Machine-learning estimates, not calculations

We ran surrogate r2SCAN+rVV10 on R-3 YI3(0001) on P-3m1 CaZn2As2(0001) and found that its work of separation is 0.28 J/m².

We ran surrogate r2SCAN+rVV10 on P-3m1 SrMg2Bi2(10-11) on P41212 TeO2(101) and found that its work of separation is 0.88 J/m².

We ran surrogate r2SCAN+rVV10 on Cmcm ZrSi2(001) on Pm-3m PdCu3(100) and found that its work of separation is 3.3 J/m².

We ran surrogate r2SCAN+rVV10 on VP(10-10) (P63/mmc) on a PtS2(0001) (P-3m1) substrate (remark: this method failed a lab check: work of separation) and found that its work of separation is 0.46 J/m².

When CdGeAs2(110) (I-42d) on a Li2AgSb(110) (F-43m) substrate is calculated with surrogate r2SCAN+rVV10, the work of separation is 0.91 J/m².

When the Ir(001)/Y2Si2O7(111) (thortveitite type) interface is calculated with surrogate r2SCAN+rVV10 (remark: this method failed a lab check: a work of adhesion's change between two substrates), the work of separation is 1.32 J/m².

We ran surrogate r2SCAN+rVV10 on Ru2B3(10-12) (P63/mmc) on a TiS2(0001) (P-3m1) substrate (remark: this method failed a lab check: work of separation) and found that its work of separation is 1.39 J/m².

We ran surrogate r2SCAN+rVV10 on Cmcm YSi(010) on P63/mmc Cr2AlC(10-10) and found that its work of separation is 1.7 J/m².

We ran surrogate r2SCAN+rVV10 on the Ta(110)/BeAl2O4(101) (olivine type) interface (remark: this method failed a lab check: a work of adhesion's change between two substrates) and found that its work of separation is 2.17 J/m².

We ran surrogate r2SCAN+rVV10 on NiSb(10-11) (P63/mmc) on a HgF2(111) (Fm-3m) substrate (remark: this method failed a lab check: work of separation) and found that its work of separation is 1.63 J/m².

We ran surrogate r2SCAN+rVV10 on HoMg(100) (Pm-3m) on a ZrS3(001) (P21/m) substrate (remark: this method failed a lab check: work of separation) and found that its work of separation is 3.13 J/m².

When the Cd(0001)/CaMoO4(001) (scheelite type) interface is calculated with surrogate r2SCAN+rVV10 (remark: this method failed a lab check: a work of adhesion's change between two substrates), the work of separation is 0.38 J/m².

When the Rh(001)/Al2O3(11−20) (corundum structure) interface is calculated with surrogate r2SCAN+rVV10 (remark: this method failed a lab check: a work of adhesion's change between two substrates), the work of separation is 1.62 J/m².

We ran surrogate r2SCAN+rVV10 on I-42m Cu2CdSiTe4(103) on P-4m2 InGaSb2(100) [zincblende (110)] and found that its work of separation is 0.61 J/m².

We ran surrogate r2SCAN+rVV10 on LaMg(100) (Pm-3m) on a HfMo2(111) (Fd-3m) substrate and found that its work of separation is 3.01 J/m².

We ran surrogate r2SCAN+rVV10 on Er(0001) (P63/mmc) on a HoRh(111) (Pm-3m) substrate and found that its work of separation is 3.2 J/m².

We ran surrogate r2SCAN+rVV10 on AgBr(110) (Fm-3m) on a ZnAl2S4(110) (Fd-3m) substrate and found that its work of separation is 0.68 J/m².

When NbB2(10-11) (P6/mmm) on an IrO2(100) (P42/mnm) substrate is calculated with surrogate r2SCAN+rVV10, the work of separation is 3.88 J/m².

We ran surrogate r2SCAN+rVV10 on Fd-3m LuIr2(100) on Fd-3m MgIn2S4(100) (remark: this method failed a lab check: work of separation) and found that its work of separation is 2.6 J/m².

We ran surrogate r2SCAN+rVV10 on CoGe(001) (C2/m) on a SrGa4O7(100) (C2/c) substrate (remark: this method failed a lab check: work of separation) and found that its work of separation is 1.83 J/m².

We ran surrogate r2SCAN+rVV10 on Im-3m Mo(100) on P4/mmm FePt(101) and found that its work of separation is 4.24 J/m².

We ran surrogate r2SCAN+rVV10 on HfRu(110) (Pm-3m) on a ZrO2(100) (P42/nmc) substrate (remark: this method failed a lab check: work of separation) and found that its work of separation is 2.08 J/m².

We ran surrogate r2SCAN+rVV10 on Si3Ge(112) (P-4m2) [diamond structure (110)] on an YScO3(100) (Pnma) substrate and found that its work of separation is 1.87 J/m².

We ran surrogate r2SCAN+rVV10 on Zr3Te(100) (I-4) on a CaNb2O4(100) (Pbcm) substrate (remark: this method failed a lab check: work of separation) and found that its work of separation is 1.89 J/m².